Task: estimate the ML model of a dielectric-dependent hybrid + SOC result for the interface of KNbₓSb₁₋ₓO₃ (x = 0.5) with silver tantalate (substrate: Ba₀.₅Sr₀.₅TiO₃(001)) (remark: this method failed a lab check).
Answer: VBO (first layer relative to the second layer) -0.96 eV

Q: What does ML-r2SCAN+rVV10 with HSE06 band edges give for orthorhombic bismuth trifluoride (010)/tetragonal copper indium diselenide (101)?
A: The VBO (film relative to the substrate) is -3.95 eV.

Q: What does ML-r²SCAN give for a (110) slab of Lu₄IrCd intermetallic [F4̄3m]?
A: The specific surface energy is 1.30 J/m2.

Task: estimate the ML-r²SCAN result for a neutral missing Se atom in Li₈In₂Ru₉Se₂₇O₆ [P6̄2m] (in the selenium-rich limit).
Answer: formation energy E_f 0.72 eV

Q: What does an ML model of the study of adsorption in HSE06 (starting from r2SCAN's structures) give for the (211) surface of Sr2LaW2N6 [I4/mmm]?
A: The ΔE_O* (HSE06) is -1.85 eV.

Q: What does ML-r²SCAN give for ordered SnSe₀.₅S₀.₅ [Pc]?
A: The m_e* is 0.30 m_e.

Task: estimate the ML-r2SCAN+rVV10 result for LaNd₃Ta₄N₈O₄ [Pm].
Answer: bulk modulus 195 GPa

Q: What does ML-r²SCAN give for a neutral Sr vacancy in SrBiSe [P4/nmm] (Sr-rich)?
A: The formation energy E_f is 4.74 eV.

Q: What does ML-HSE06 + SOC give for the interface of In₀.₃₇₅Al₀.₁₈₇₅Ga₀.₄₃₇₅As with Hg₀.₅Zn₀.₄₃₇₅Cd₀.₀₆₂₅S (substrate: InP(110)) (remark: this method failed a lab check)?
A: The VBO (first layer relative to the second layer) is 0.80 eV.

Task: estimate the ML-r²SCAN result for Cr in dilute solid solution in Ag.
Answer: ΔH_sol (elemental solute reference) 0.70 eV

Task: estimate the ML-r2SCAN+rVV10 with HSE06 band edges result for Cmcm TiSi2(010) on Ia-3 Dy2O3(110) (remark: this method failed a lab check; 4f levels left out).
Answer: barrier height Φ_Bn 1.23 eV

Task: estimate the ML-r²SCAN result for YPd₇Sn₂ intermetallic [I4/mmm].
Answer: mean linear CTE at 300 K 12.5 ppm/K

Q: What does ML-r²SCAN give for a neutral missing Rh atom in magnesium rhodium oxide MgRh₂O₄ [Fd3̄m] (in the rhodium-rich limit)?
A: The formation energy E_f is 2.55 eV.

Task: estimate the ML-r2SCAN+rVV10 with HSE06 band edges result for an orthorhombic copper monotelluride (001) contact to olivine-type calcium orthogermanate (010) (remark: this method failed a lab check).
Answer: barrier height Φ_Bn 3.07 eV

Task: estimate the ML-HSE06 + SOC result for the interface of InₓGa₁₋ₓSb (x = 0.5) with InₓGa₁₋ₓSb (x = 0.6875) (substrate: InAs(110)) (remark: this method failed a lab check).
Answer: CBO (second layer relative to the first layer) -0.08 eV

Task: estimate the ML-r2SCAN with hybrid band edges result for a film of a-Zr₀.₈Ge₀.₂O₂ on gallium nitride (remark: a learned potential made the glass; this method failed a lab check).
Answer: CBO (insulator relative to the semiconductor) 1.51 eV

Q: What does ML-r2SCAN+rVV10 give for the 1L-WSSe (S side down)/titanium nitride (100) interface?
A: The unrelaxed work of separation W_sep is 0.69 J/m2.

Q: What does ML-r2SCANh give for AgHfO(PO4) [C2/c]?
A: The electronic part of the relative permittivity (ε_el) is 3.35.

Q: What does ML-r2SCAN+U and HSE06 give for the cesium nickel chloride CsNiCl₃ [P6₃cm]?
A: The electronic part of the relative permittivity (ε_el) is 2.96.

Q: What does ML-r²SCAN give for a (110) slab of titanium palladium nitride Ti₃PdN [Pm3̄m]?
A: The specific surface energy is 2.47 J/m2.

Q: What does ML-r²SCAN give for RbBa₈Li₆Pd₃ intermetallic [P4mm]?
A: The estimated VBM–CBM gap is 0.00 eV.

Task: estimate the ML-r2SCAN+rVV10 result for CoN2F2 [P-3m1].
Answer: m_e* 26.5 m_e

Task: estimate the ML-r2SCAN+rVV10 result for bilayer ScPSe₄ (remark: this method failed a lab check).
Answer: interfacial work of separation 0.249 J/m2

Q: What does ML-r2SCAN+U give for KMnMo2O8 [P-1]?
A: The estimated VBM–CBM gap is 1.70 eV.